Surrogate-model predictions

When Im-3m V(110) on P63/mmc Nb2GaC(10-10) is calculated with ML-predicted r²SCAN+rVV10, the work of separation is 3.31 J/m².

We ran ML-predicted r²SCAN+rVV10 on Ta2Si(101) deposited on ScSi(001) and found that its work of separation is 3.02 J/m².

We ran ML-predicted r²SCAN+rVV10 on Ba2TiO4(001) deposited on Sc2Si2O7(010) and found that its work of separation is 1.37 J/m².

When In(001) deposited on GaBO3(10-11) is calculated with ML-predicted r²SCAN+rVV10 (remark: this method failed a lab check: work of separation), the work of separation is 0.92 J/m².

We ran ML-predicted r²SCAN+rVV10 on TiSe2(0001) deposited on Hf3Te2(001) and found that its work of separation is 0.38 J/m².

When Cu(111) on Mo5Si3(101) (W5Si3 structure) is calculated with ML-predicted r²SCAN+rVV10 (remark: this method has passed no lab check, and failed one on pairs that react), the work of separation is 3.43 J/m².

We ran ML-predicted r²SCAN+rVV10 on TaIr3(110) deposited on Co2B(101) and found that its work of separation is 5.29 J/m².

When Ni3N(0001) deposited on AlB2-type YSi2(11-20) is calculated with ML-predicted r²SCAN+rVV10, the work of separation is 3.74 J/m².

When GaAs(100) deposited on Sr2TiO4(001) is calculated with ML-predicted r²SCAN+rVV10, the work of separation is 1.17 J/m².

When Cu3Al(100) deposited on SrPd5(11-21) is calculated with ML-predicted r²SCAN+rVV10, the work of separation is 3.21 J/m².

When TaSi2(10-10) deposited on ScN(100) is calculated with ML-predicted r²SCAN+rVV10 (remark: this method failed a lab check: work of separation), the work of separation is 2.04 J/m².

When MoB(001) deposited on AgScO2(01-12) is calculated with ML-predicted r²SCAN+rVV10 (remark: this method failed a lab check: work of separation), the work of separation is 1.87 J/m².